These calculated values have been blurred a little, so none is exact

approximate HSE06 run on silicon, S_Si-Cl_i complex finished: energy of the +1/0 transition above the valence band top = 0.62 eV
approximate HSE06 run on monoclinic HfO2 (space group P21/c), Ti on Hf's site next to Zr on Hf's site finished: 0/-1 level below the conduction band minimum = 1.98 eV
approximate HSE06 run on sapphire (Al2O3), Ge replacing an Al atom paired with Ti replacing an Al atom finished: binding energy, neutral complex from neutral partners = 0.18 eV
approximate HSE06 run on Hf0.5Zr0.5O2 in hafnia's polar orthorhombic form, with Hf and Zr in alternate (001) planes, Ga at a site normally held by Hf paired with a single Mg atom replacing Hf at nearest-neighbour distance (remark: the host may rearrange around Ga_Hf–Mg_Hf(+1); the host may rearrange around Mg_Hf(+1); a lower state of Mg_Hf(+1) may be missing) finished: binding energy (attraction positive) for Ga_Hf(0) + Mg_Hf(+1) → Ga_Hf–Mg_Hf(+1) = 1.11 eV
approximate HSE06 run on α-GaN, Ca_Ga-Cd_Ga pair finished: neutral complex dissociation energy = -0.05 eV
approximate HSE06 run on monoclinic ZrO2, magnesium replacing a zirconium atom next to an yttrium atom occupying a zirconium site finished: energy lowering upon pairing, Mg_Zr(0) + Y_Zr(-1) → Mg_Zr–Y_Zr(-1) = 0.07 eV
approximate HSE06 run on β-Ga2O3, vacancy left by a missing Ga atom next to substitutional Ge on the Ga site finished: 0/-2 transition level relative to the CBM (downward) = 2.82 eV
approximate HSE06 run on wurtzite AlN, S_N-N_i complex (remark: the host may rearrange around S_N–N_i(+2)) finished: transition level above valence band (+2/+1) = 1.74 eV
approximate HSE06 run on zinc-blende SiC, B_Si-V_Si pair (remark: B_Si–v_Si can rearrange into a lower defect; v_Si can rearrange into a lower defect) finished: energy released by the reaction B_Si(-1) + v_Si(0) → B_Si–v_Si(-1) = -0.28 eV
approximate HSE06 run on rutile TiO2, Nb on Ti's site next to a vacancy of Ti (remark: sensitive to the host's soft mode; the host may rearrange around Nb_Ti–v_Ti(0); the host may rearrange around v_Ti(0)) finished: binding energy for all-neutral constituents = 2.09 eV